Estimates, from a fitted model

# ML-estimated formation enthalpy [eV per atom]; ML-estimated volume per atom [Å³/atom]; ML-estimated thermal conductivity [W/(m K)]
RbSi3 (I4/mcm) -0.06 26.6 3.1
Ti3B2O -1.6 10.37 35
Y5In3 -0.54 28.6 1.9
Ge0.05Si0.95S -0.54 22.2 4.4
CsRhO2 -1.2 20.6 4.0
Cu2NbHO5 -1.6 11.33 2.4
CaCl2H4Se2 -0.9 19.26 1.3
TaI3 -0.54 33.8 1.2
CdY2O6 -2.5 13.05 4.0
Co2O -0.69 10.38 19
Mo3.6Pt0.4 -0.05 15.49 18
CsZn4SbO7 -1.8 13.89 2.3
Fe0.3Te0.92As0.7 -0.13 24.6 2.0
Ge0.8Mg0.2 -0.04 20.7 13
Zr2Sb -0.8 22.2 10
Cs2Na6CuBr2F8 -2.6 18.67 1.2